GaSb/ZnS0.375Te0.625 on InAs(001) by ML-HSE06 + spin-orbit coupling (remark: this method failed a lab check) => Ev(GaSb) - Ev(ZnS0.375Te0.625) 0.83 eV
KErO2 in R-3m, substitutional Co on the Er site by ML-r2SCAN with HSE06 band edges (remark: further charges may be stable; 4f levels left out) => (0/-) defect level above the top of the valence band 2.37 eV
CdGaSbTe in I212121, at 300 K by ML-r2SCAN => isotope-pure lattice thermal conductivity (LTC) 4.9 W/mK
silicon aluminum zirconium oxide glass (Si0.39Al0.36Zr0.25O1.82) by ML-r2SCAN (remark: a learned potential made the glass) => static dielectric constant 8.7
LaPd2Cu in I4/mmm by ML-r2SCAN => elastic shear modulus 25.4 GPa
interface of LaAl0.5Lu0.5O3 with KTa0.75Nb0.25O3, pseudomorphic on LaScO3(001) by an ML model of a dielectric-dependent hybrid + spin-orbit coupling (remark: this method failed a lab check) => Ec(KTa0.75Nb0.25O3) - Ec(LaAl0.5Lu0.5O3) -3.20 eV
Te-As-Se glass (21 at.% As and 19 at.% Se, balance Te) by ML-r2SCAN+rVV10 (remark: a learned potential made the glass) => Young's modulus 17.9 GPa
MnAlBr3 in Pnma by ML-r2SCAN+U+rVV10 => effective mass (holes) 1.85 m_e
bilayer of ThSe2Br2 by ML-r2SCAN+rVV10 (remark: this method failed a lab check) => work of adhesion (Wad) 0.217 J m-2
amorphous Si58Al36Sr6 oxynitride with 10% N by an ML model of a learned potential => mass per unit volume 2.65 g/cc
interface of β-Al1.25In0.5Ga0.25O3 with β-(Al0.625Ga0.375)2O3, pseudomorphic on β-Ga2O3(001) by an ML model of a dielectric-dependent hybrid + spin-orbit coupling (remark: this method failed a lab check) => Ec(β-Al1.25Ga0.75O3) - Ec(β-Al1.25In0.5Ga0.25O3) 0.63 eV
amorphous Ta80Hf20 oxide by ML-r2SCAN with HSE06's shift (remark: a learned potential made the glass; this method failed a lab check) => predicted Tauc band gap 4.71 eV
Ba2AlSn2F11 in Pccn by ML-HSE06 => predicted band gap 5.12 eV
(110)-oriented Fe2CrIr surface in Fm-3m by ML-PBEsol => workfunction 5.02 eV
Nb3B2(100)/CaO(100) interface, fit 2 by ML-r2SCAN+rVV10 with HSE06 band edges (remark: this method failed a lab check) => electron Schottky barrier 1.45 eV
SiTe2 in I213, interstitial H by an ML model of the study of a defect (r2SCAN+rVV10, against HSE06's band edges) (remark: further charges may be stable) => energy of formation of the defect with the Fermi energy at the gap centre, in the growth limit that favours it 1.52 eV
CoAl2O4(110) on top of SnF3(100) by ML-r2SCAN+rVV10 with HSE06 band edges => Ev(CoAl2O4) - Ev(SnF3) 1.11 eV
PbCoGe2O6 in C2/c by ML-r2SCAN+U => electron effective mass 0.77 m_e
Na9Dy2V3S10O5 in Cmc21 by ML-r2SCAN => direction-averaged coefficient of linear thermal expansion (CLTE) at room temperature 21.2 ppm/°C
La5CuAg4 in P4/mmm, (113) surface by ML-r2SCAN => workfunction 2.89 eV
Ti4AuGaC2 in P-6m2 by ML-r2SCAN => bulk modulus B0 161 GPa
(041)-oriented KLiCe2Se4 surface in Cmcm, from the bulk band edges by ML-HSE06 => ionization energy 4.84 eV
Si5FeGa3 in P63/mcm by ML-r2SCAN => formation enthalpy 0.12 eV per atom
BaRhInSn in R3m by ML-r2SCAN => predicted band gap 0.00 eV